Calculated results with some random noise added

{"compound": "HfO2", "space_group": "Pca21", "system": "La-on-Hf substitution next to Al at a site normally held by Hf", "method": "approximate HSE06", "remark": "the host may rearrange around Al_Hf–La_Hf(0)", "binding energy (positive if they attract) (Al_Hf(0) + La_Hf(0) → Al_Hf–La_Hf(0)) [eV]": 1.86}
{"compound": "cubic diamond (C)", "system": "O on C's site next to P on C's site", "method": "approximate HSE06", "fixed-charge binding energy for O_C(+1) + P_C(+1) → O_C–P_C(+2) [eV]": -0.4}
{"compound": "zinc-blende GaAs", "system": "In on Ga's site next to a vacancy of Ga", "method": "approximate HSE06", "remark": "In_Ga–v_Ga can rearrange into a lower defect; v_Ga can rearrange into a lower defect", "pair binding energy (In_Ga(0) + v_Ga(-3) → In_Ga–v_Ga(-3)) [eV]": 0.44}
{"compound": "4H-SiC", "system": "1NN complex of C on the Si sublattice with O on the C sublattice", "method": "approximate HSE06", "Fermi-level-dependent binding energy at the valence band's top [eV]": 0.93}
{"compound": "wurtzite AlN", "system": "Si_Al substitution next to substitutional Y on the Al sublattice", "method": "approximate HSE06", "E_B (neutral) [eV]": 0.14}
{"compound": "rhombohedral perovskite LaAlO3", "system": "N on O's site next to Si on Al's site", "method": "approximate HSE06", "binding energy for N_O(-1) + Si_Al(+1) → N_O–Si_Al(0) [eV]": 0.3}
{"compound": "quartz (SiO2)", "space_group": "P3221", "system": "magnesium at a silicon site next to a N_O substitution", "method": "approximate HSE06", "remark": "Mg_Si–N_O can rearrange into a lower defect; the host may rearrange around Mg_Si(0)", "binding energy, neutral complex from neutral partners [eV]": 2.83}
{"compound": "Ge-I", "system": "As_Ge-P_Ge complex", "method": "approximate HSE06", "binding energy (positive if they attract) (Fermi level at the conduction band's bottom) [eV]": 0.44}
{"compound": "orthorhombic Si2N2O", "system": "silicon vacancy paired with an extra, interstitial hydrogen atom", "method": "approximate HSE06", "remark": "the host may rearrange around v_Si–H_i(0); v_Si–H_i(0) may not be converged; v_Si can rearrange into a lower defect", "binding energy of the neutral pair [eV]": 4.71}
{"compound": "wurtzite GaN", "system": "Si_Ga-H_i pair", "method": "approximate HSE06", "binding energy associated with Si_Ga(+1) + H_i(-1) → Si_Ga–H_i(0) [eV]": 0.58}
{"compound": "beta-Si3N4", "system": "germanium atom occupying a silicon site next to silicon substituting for nitrogen", "method": "approximate HSE06", "remark": "some electrons of Ge_Si–Si_N(-3) may be the host's own; Ge_Si–Si_N can rearrange into a lower defect", "binding energy (attraction positive) for Ge_Si(-2) + Si_N(-1) → Ge_Si–Si_N(-3) [eV]": 1.49}
{"compound": "hafnon, HfSiO4", "system": "silicon replacing a hafnium atom paired with titanium in place of one hafnium atom", "method": "approximate HSE06", "charge-neutral pair binding energy [eV]": 0.65}
{"compound": "zircon (ZrSiO4)", "system": "Al on Si's site next to interstitial H", "method": "approximate HSE06", "binding energy associated with Al_Si(-1) + H_i(-1) → Al_Si–H_i(-2) [eV]": -0.48}
{"compound": "HfZrO4", "space_group": "Pc", "system": "C_O-W_Hf complex, an ordered alloy", "method": "approximate HSE06", "binding energy for C_O(-2) + W_Hf(+2) → C_O–W_Hf(0) [eV]": 3.1}
{"compound": "rutile TiO2", "system": "Nb at a site normally held by Ti and the Ti vacancy on neighbouring sites", "method": "approximate HSE06", "remark": "sensitive to the host's soft mode", "binding energy (Fermi level at the host's own trapped electron's level) [eV]": 0.58}
{"compound": "silicon", "system": "Sb on the Si sublattice as a nearest neighbour of Sb at a site normally held by Si", "method": "approximate HSE06", "defect-pair binding energy for Sb_Si(+1) + Sb_Si(+1) → Sb_Si–Sb_Si(+2) [eV]": -0.66}
{"compound": "B1 MgO", "system": "F at an O site beside B replacing a Mg atom", "method": "approximate HSE06", "remark": "B_Mg–F_O can rearrange into a lower defect", "binding energy (positive if they attract) (between neutral defects) [eV]": 2.01}
{"compound": "baddeleyite (ZrO2)", "system": "Si_Zr-Ti_Zr pair", "method": "approximate HSE06", "binding energy of the +1 complex [eV]": 0.35}
{"compound": "cubic Sc2O3", "system": "N_O-V_Sc pair", "method": "approximate HSE06", "reaction energy gain for N_O(-1) + v_Sc(-3) → N_O–v_Sc(-4) [eV]": -1.66}
{"compound": "molybdenite (MoS2)", "space_group": "P63/mmc", "system": "C_S-P_S pair", "method": "approximate HSE06", "binding energy for all-neutral constituents [eV]": 1.1}
{"compound": "rutile SnO2", "system": "F on O's site next to a vacancy of Sn", "method": "approximate HSE06", "remark": "the host may rearrange around F_O–v_Sn(0); F_O–v_Sn can rearrange into a lower defect; v_Sn(0) can rearrange into a lower defect; the host may rearrange around v_Sn(0); v_Sn can rearrange into a lower defect", "binding energy in the neutral charge state [eV]": 1.87}
{"compound": "zinc-blende ZnSe", "system": "missing Zn atom beside a N atom occupying a Se site", "method": "approximate HSE06", "remark": "the host may rearrange around N_Se–v_Zn(+1); N_Se–v_Zn can rearrange into a lower defect; the host may rearrange around v_Zn(+1)", "charge-conserving binding energy for N_Se(-1) + v_Zn(+1) + h⁺ → N_Se–v_Zn(+1) [eV]": 1.71}
{"compound": "β-Ga2O3", "system": "Li on Ga's site next to Si on Ga's site", "method": "approximate HSE06", "binding energy (positive if they attract) (Li_Ga(-2) + Si_Ga(+1) → Li_Ga–Si_Ga(-1)) [eV]": 1.07}
{"compound": "crystalline InGaZnO4, with Ga and Zn ordered in rows", "system": "Al on Zn's site next to a vacancy of Ga", "method": "approximate HSE06", "remark": "the host may rearrange around Al_Zn–v_Ga(+1); Al_Zn–v_Ga can rearrange into a lower defect; the host may rearrange around v_Ga(0); v_Ga can rearrange into a lower defect", "binding energy associated with Al_Zn(+1) + v_Ga(0) → Al_Zn–v_Ga(+1) [eV]": 0.41}